Output of a DFT surrogate

| formula | method | shortest film–substrate distance [angstrom] |
|---|---|---|
| CuCl(110) [F-43m]/CdSnP<sub>2</sub>(110) [I-42d] | ML-r2SCAN+rVV10 | 2.15 |
| HfH<sub>2</sub>(101) [I4/mmm]/TaP(101) [I4<sub>1</sub>md], coincidence cell 4 | ML-r2SCAN+rVV10 | 2.07 |
| CaSnO<sub>3</sub>(010) [Pnma]/InAs(110) [F-43m] | ML-r2SCAN+rVV10 | 2.14 |
| CdS(110) [F-43m]/PtSn(10-10) [P6<sub>3</sub>/mmc] | ML-r2SCAN+rVV10 | 2.48 |
| Rb<sub>2</sub>TeCl<sub>6</sub>(111) [Fm-3m]/MoS<sub>2</sub>(0001) [R3m] | ML-r2SCAN+rVV10 | 3.55 |
| Pnma Ni2Ge(101) on Fm-3m TaN(100), fit 2 | ML-r2SCAN+rVV10 | 2.03 |
| CoSi<sub>2</sub>(110) [Fm-3m]/ZrO<sub>2</sub>(100) [P4<sub>2</sub>/nmc] | ML-r2SCAN+rVV10 | 1.74 |
| Sr<sub>2</sub>Sn(001) [Pnma]/SnO<sub>2</sub>(100) [P4<sub>2</sub>/mnm] | ML-r2SCAN+rVV10 | 2.31 |